Surrogate-model predictions for known or invented materials (not first-principles results):

## (100) Sc3Al5O12 surface [Ia-3d]
ML-r2SCAN results
occupied surface-state energy referenced to the valence band top: 1.30 eV

## Ce3BiO7 [Cmcm], (001) surface
ML-r2SCAN results
occupied surface-state energy referenced to the valence band top: 0.201 eV